Surrogate-model predictions

surrogate HSE06 hybrid DFT predicts that Pd on Si's site next to interstitial K in diamond cubic Si in Fd-3m (remark: shallow levels aren't counted) has a (+/0) defect level above the top of the valence band of 0.54 eV.
ML-predicted r2SCAN meta-GGA predicts that diffusion of boron-site lanthanum via boron vacancies in cubic BAs in F-43m (zinc-blende, q = +3) has a migration barrier of 4.12 eV.
surrogate HSE06 hybrid DFT predicts that the (W_Al + Li_Al) complex in AlN has a binding energy (isolated defects minus complex) for neutral defects of 5.78 eV.
ML-estimated HSE06 hybrid DFT predicts that the (S_O + Fe_Al) complex in alpha-Al2O3 has a binding energy (isolated defects minus complex) for Fe_Al[0] + S_O[0] -> (Fe_Al–S_O)[0] of 0.61 eV.
ML-predicted r2SCAN meta-GGA gives migration of the cobalt interstitial in cubic SiC in F-43m (3C, q = +1) a migration barrier of 2.74 eV.
ML-r2SCAN meta-GGA gives migration of the tungsten interstitial in cubic In2O3 in Ia-3 (bixbyite, q = +3) a migration barrier of 1.67 eV.
surrogate HSE06 hybrid DFT predicts that the (Si_W + Sc_W) complex in 2H-WSe2 in P63/mmc (remark: shallow levels aren't counted) has a (-/2-) defect level above the top of the valence band of 0.77 eV.
ML-predicted HSE06 hybrid DFT predicts that the (Sn_Hf + P_O) complex in polar orthorhombic HfO2 in Pca21 (remark: shallow levels aren't counted) has a (7+/5+) defect level above the top of the valence band of 1.02 eV.
ML-predicted HSE06 hybrid DFT gives the (Cu_i + Ba_Ga) complex in GaAs a binding energy (isolated defects minus complex) for neutral defects of 1.63 eV.
ML-HSE06 hybrid DFT predicts that the (Se_C + As_C) complex in diamond (C) (remark: shallow levels aren't counted) has a (3+/2+) defect level above the top of the valence band of 1.11 eV.
ML-predicted r2SCAN meta-GGA predicts that migration of the chromium interstitial in tetragonal SnO2 in P42/mnm (rutile, q = +6) has a migration barrier of 1.05 eV.
ML-predicted HSE06 hybrid DFT predicts that the (Cl_i + V_Mo) complex in 2H-MoS2 in P63/mmc has a binding energy (isolated defects minus complex) for n-type limit, EF = Ec of 2.07 eV.
surrogate HSE06 hybrid DFT predicts that the (V_O + Se_O) complex in orthorhombic Si2N2O in Cmc21 has a binding energy (isolated defects minus complex) for Se_O[0] + V_O[2-] -> (Se_O–V_O)[2-] of 1.12 eV.
ML-HSE06 hybrid DFT gives the (Te_O + Ba_Zr) complex in monoclinic ordered Hf0.5Zr0.5O2 in Pc (alloy in an ordered configuration) a binding energy (isolated defects minus complex) for Fermi level at the host's own trapped hole's level of 0.97 eV.
estimated HSE06 hybrid DFT gives the (Y_Ga + Sc_In) complex in monoclinic InGaZnO4 in P2/m (alloy in an ordered configuration) (remark: shallow levels aren't counted) a (+/0) defect level above the top of the valence band of 0.15 eV.
ML-r2SCAN meta-GGA predicts that diffusion of magnesium-site lanthanum via magnesium vacancies in MgO (q = -1) has a migration barrier of 3.11 eV.
ML-predicted r2SCAN meta-GGA predicts that Mo migration by the interstitial mechanism in Y3Al5O12 in Ia-3d (garnet, charge +2) has a migration barrier of 1.24 eV.
ML-estimated HSE06 hybrid DFT gives the (N_O + As_La) complex in A-type La2O3 (remark: shallow levels aren't counted) a (+/-) defect level below the bottom of the conduction band of 2.45 eV.
surrogate r2SCAN meta-GGA gives Fe migration by the interstitial mechanism in Sc2O3 in Ia-3 (bixbyite, charge +3) a migration barrier of 1.54 eV.
ML-estimated HSE06 hybrid DFT gives N on O's site next to Y on Zn's site in wurtzite ZnO in P63mc (remark: shallow levels aren't counted) a (+/0) defect level above the top of the valence band of 0.82 eV.
ML-predicted HSE06 hybrid DFT predicts that the (F_i + Cl_i) complex in cubic BN in F-43m (remark: shallow levels aren't counted) has a (0/-) defect level above the top of the valence band of 4.69 eV.
surrogate r2SCAN meta-GGA predicts that Ga migration by the vacancy mechanism in Al in Fm-3m (fcc, on Al's site, paired with a vacancy of Al) has a migration barrier of 0.82 eV.
ML-estimated HSE06 hybrid DFT gives Hf on W's site next to Ti on W's site in 2H-WS2 in P63/mmc a binding energy (isolated defects minus complex) for neutral defects of 0.1 eV.
ML-predicted HSE06 hybrid DFT predicts that Se on As's site next to interstitial Na in zinc-blende AlAs in F-43m (remark: shallow levels aren't counted) has a (2+/0) defect level above the top of the valence band of 1.85 eV.